Compound	Functional	Remark	Schottky barrier Φ_n [eV]
L12 ThRh3 (111)/monoclinic LaTaO4 (001)	ML-r2SCAN+rVV10 with HSE06 band edges	this method failed a lab check	1.27
C15 YNi2 (111)/orthorhombic P (010)	ML-r2SCAN+rVV10 with HSE06 band edges	this method failed a lab check	0.25
cubic TiN (100)/orthorhombic Ag2BaSnS4 (001)	ML-r2SCAN+rVV10 with HSE06 band edges	this method failed a lab check	0.13
fcc Au (110)/AlSc3N4 (010) (Cm) [wurtzite (11-20)]	ML-r2SCAN+rVV10 with HSE06 band edges	this method failed a lab check	1.97
C15 YRh2 (110)/rhombohedral CaCO3 (10-14)	ML-r2SCAN+rVV10 with HSE06 band edges	this method failed a lab check	2.76
fcc Al (100)/tetragonal SnO2 (100)	ML-r2SCAN+rVV10 with HSE06 band edges	this method failed a lab check	-0.60
C40 NbGe2 (10-10)/cubic SrO (100)	ML-r2SCAN+rVV10 with HSE06 band edges	this method failed a lab check	1.18
monoclinic Pd7Se2 (100)/hexagonal AlN (0001)A	ML-r2SCAN+rVV10 with HSE06 band edges	this method failed a lab check	3.25
Fm-3m Al(111) on Pnma BaCl2(001)	ML-r2SCAN+rVV10 with HSE06 band edges	this method failed a lab check	2.51
orthorhombic Ni2Ge (001)/cubic La2O3 (110)	ML-r2SCAN+rVV10 with HSE06 band edges	this method failed a lab check	1.76
P63/mmc TaS2(0001) on Pmc21 AlGaN2(100) [wurtzite (11-20)]	ML-r2SCAN+rVV10 with HSE06 band edges	this method failed a lab check	3.31
C40 NbGe2 (10-10)/triclinic HfZrO4 (110) [baddeleyite (110)]	ML-r2SCAN+rVV10 with HSE06 band edges	this method failed a lab check	1.41
monoclinic CoGe (110)/rhombohedral RbDyO2 (10-14)	ML-r2SCAN+rVV10 with HSE06 band edges	this method failed a lab check; 4f levels left out	2.13
fluorite-type PtIn2 (110)/sulvanite-type Cu3VSe4 (100)	ML-r2SCAN+rVV10 with HSE06 band edges	this method failed a lab check	0.65
tetragonal Hf3Si2 (100)/cubic RuS2 (100)	ML-r2SCAN+rVV10 with HSE06 band edges	this method failed a lab check	0.17
hexagonal Hf (10-11)/orthorhombic Sr3P4 (010)	ML-r2SCAN+rVV10 with HSE06 band edges	this method failed a lab check	0.38
P63/mmc NiSb(10-11) on P-3m1 Cs2PtC2(10-10)	ML-r2SCAN+rVV10 with HSE06 band edges	this method failed a lab check	1.24
cubic FeCo (110)/rhombohedral RbYS2 (10-14)	ML-r2SCAN+rVV10 with HSE06 band edges	this method failed a lab check	0.70
cubic VN (100)/tetragonal CuGaSe2 (110)	ML-r2SCAN+rVV10 with HSE06 band edges	this method failed a lab check	0.55
Pbam Y4C5(010) on P63/mmc Na3Sb(0001)	ML-r2SCAN+rVV10 with HSE06 band edges	this method failed a lab check	-0.18
hexagonal TaSi2 (0001)/TiO2 (101) (P42/mnm)	ML-r2SCAN+rVV10 with HSE06 band edges	this method failed a lab check	0.54
tetragonal Co2B (101)/cubic Na2Se (110), lattice match 3	ML-r2SCAN+rVV10 with HSE06 band edges	this method failed a lab check	0.58
orthorhombic W2C (101)/cubic ZnS (110)	ML-r2SCAN+rVV10 with HSE06 band edges	this method failed a lab check	1.24
bcc Nb (110)/PbFCl-type NdOCl (001)	ML-r2SCAN+rVV10 with HSE06 band edges	this method failed a lab check; 4f levels left out	1.63